Task: estimate the ML-RPBE result for the orthorhombic Li5Ni2CuN3 (110) surface in Amm2.
Answer: ΔE_S (RPBE) -1.5 eV

Task: estimate the ML model of the study of adsorption in HSE06+D4 (starting from r2SCAN+rVV10's structures) result for the (01-1) surface of Be3Al2CdGe4P10 in P1.
Answer: HSE06+D4 adsorption energy of hydrogen -0.4 eV

Q: What does ML-RPBE give for the orthorhombic MnNiAs (210) surface in Pnma?
A: The OH adsorption energy (RPBE) is 0.0 eV.

Task: estimate the ML-r2SCAN result for the cubic Ta3Ti16Si21Sn8 (100) surface in Pm-3n.
Answer: adsorption energy of NH3 calculated with the r²SCAN functional -1.2 eV

Q: What does ML-RPBE give for the orthorhombic YMnB2 (011) surface in Amm2?
A: The CH3 adsorption energy (RPBE) is -0.1 eV.

Q: What does an ML model of the study of adsorption in HSE06 (starting from r2SCAN's structures) give for the monoclinic Fe6ZnAl3 (101) surface in P2_1/m?
A: The chlorine adsorption energy calculated with the HSE06 hybrid functional is -1.6 eV.

Task: estimate the ML-RPBE result for the (131) surface of AlRh5 in Cmmm.
Answer: CO adsorption energy (RPBE) -1.8 eV

Task: estimate the ML model of the study of adsorption in HSE06 (starting from r2SCAN's structures) result for the monoclinic CdPuO2(TeO3)2 (30-1) surface in C2/m.
Answer: adsorption energy E_ads of H2O calculated with the HSE06 hybrid functional -0.7 eV

Task: estimate the ML-r2SCAN result for the tetragonal Mg3Pt4Au2Ga2Bi (312) surface in I4/mmm.
Answer: adsorption energy of NH3 calculated with the r²SCAN functional -0.9 eV

Task: estimate the ML-RPBE result for the trigonal ZrW2N4 (0001) surface in P-31m.
Answer: ΔE_H (RPBE) -0.7 eV

Q: What does ML-RPBE give for the cubic titanium aluminide (110) surface in Pm-3m?
A: The OH adsorption energy (RPBE) is -1.3 eV.

Q: What does ML-BEEF-vdW, on RPBE's structures give for the monoclinic NiTb2Se4 (001) surface in P2/m?
A: The energy of adsorption Ead of hydrogen at the BEEF-vdW level is 0.6 eV.

Task: estimate the ML-RPBE result for the orthorhombic Ru3Pd (100) surface in Pnma.
Answer: ΔE_S (RPBE) -2.0 eV

Q: What does ML-r2SCAN give for the (111) surface of Rh in Fm-3m?
A: The energy of hydrogen adsorption with the regularized-restored SCAN (r²SCAN) functional is -0.6 eV.

Task: estimate the ML model of the study of adsorption in HSE06+D4 (starting from r2SCAN's structures) result for the (211) surface of CoNi2Ga4 in I4/mmm.
Answer: OH adsorption energy (HSE06+D4) -0.5 eV

Task: estimate the ML model of the study of adsorption in HSE06+D4 (starting from r2SCAN's structures) result for the monoclinic PrFeAu (001) surface in C2/m.
Answer: H2O adsorption energy (HSE06+D4) -0.8 eV